Learned estimates of DFT results for possibly hypothetical materials (not simulated directly):

We ran ML-r2SCAN+rVV10 with HSE06 band edges on Au(001) on an YVO4(110) (zircon type) substrate and found that its n-SBH is 0.61 eV.